Surrogate-model predictions

According to ML-hybrid DFT (HSE06), a complex of a Ta-for-Hf substitution and a Fe-for-Hf substitution (Ta_Hf–Fe_Hf) in HfO2 [Pca21] (remark: shallow levels aren't counted) has a charge-state transition level (+1/0) under the CBM of 4.9 eV.
At the ML-hybrid DFT (HSE06) level, a complex of a Sc-for-Ga substitution and a Be-for-Ga substitution (Sc_Ga–Be_Ga) in monoclinic Ga2O3 (remark: shallow levels aren't counted) shows a charge-state transition level (0/-1) under the CBM of 3.01 eV.
According to ML-estimated hybrid DFT (HSE06), Ga on Hf's site next to La on Zr's site in HfZrO4 [Pc] (an ordered alloy) (remark: shallow levels aren't counted) has a charge-state transition level (-2/-4) under the CBM of 0.13 eV.
According to ML-estimated hybrid DFT (HSE06), a complex of F in an interstitial position and a Ca-for-In substitution (F_i–Ca_In) in c-In2O3 (remark: shallow levels aren't counted) has a charge-state transition level (-1/-2) under the CBM of 1.04 eV.
At the surrogate hybrid DFT (HSE06) level, a complex of N in an interstitial position and a Sr-for-Ga substitution (N_i–Sr_Ga) in ZB GaAs (remark: shallow levels aren't counted) shows a charge-state transition level (0/-1) under the CBM of 0.6 eV.
According to surrogate hybrid DFT (HSE06), a complex of a Si-for-Sb substitution and a Cl-for-Sb substitution (Si_Sb–Cl_Sb) in cubic GaSb (remark: shallow levels aren't counted) has a charge-state transition level (+1/0) under the CBM of 0.22 eV.
At the surrogate hybrid DFT (HSE06) level, a complex of Be in an interstitial position and substitutional Ag (Be_i–Ag_Si) in Si-I (remark: shallow levels aren't counted) shows a charge-state transition level (+1/0) under the CBM of 0.8 eV.
At the estimated hybrid DFT (HSE06) level, a complex of C in an interstitial position and substitutional C (C_i–C_Ge) in α-Ge (remark: shallow levels aren't counted) shows a charge-state transition level (0/-1) under the CBM of 0.02 eV.